Surrogate-model predictions

According to ML-estimated r2SCAN+rVV10, MoN(10-10) covered by CoS2(100) has an ideal work of separation (W_sep) of 2.06 J/m².